MgBeSn2P4 in #82, point defect Fe_Be by ML-HSE06 (remark: further charges may be stable) => (0/+1) defect level above the top of the valence band 0.40 eV